{"formula": "(010) RaCaS2O8 surface", "sg": "P-1", "xc": "ML-r2SCAN", "surface energy [J/m²]": 0.4}
{"formula": "(001) GaNiLu surface", "sg": "Pnma", "xc": "ML-r²SCAN+rVV10", "surface energy [J/m²]": 2.0}